1. Tl9P3Se8S4 (space group R-3): ML-r2SCAN+rVV10 (remark: without LO-TO splitting) maximum zone-center phonon frequency (no LO-TO splitting) 508 1/cm
2. KBiTeSe (space group P21/c), neutral Te-site vacancy (V_Te), Te-rich: ML-r2SCAN+rVV10 defect formation enthalpy ΔHf 2.07 eV
3. Hf2Zr2AuC3 (space group P63/mmc): ML-r2SCAN meta-GGA plasma frequency 3.22 eV
4. FeIr13 (space group C2/m), neutral Ir-site vacancy (V_Ir), Ir-rich: ML-r2SCAN meta-GGA defect formation enthalpy ΔHf 1.61 eV
5. TiO2(100) (rutile structure) covered by Cu(111): ML-r2SCAN+rVV10 with HSE06 band edges Schottky barrier height for electrons 0.28 eV
6. ML InSe/HfTe2: ML-r2SCAN+rVV10 work of adhesion W_adh for rigid separation 0.26 J m⁻²
7. SrHfO3/LaLuO3 heterojunction, coherently strained to (001)-oriented KTaO3: an ML model of a dielectric-dependent hybrid + spin-orbit coupling (remark: this method failed a lab check) conduction band lineup (LaLuO3 measured from SrHfO3) 1.15 eV
8. K2CrF5 (space group Pnma): ML-r2SCAN+U and HSE06 high-frequency relative permittivity 2.10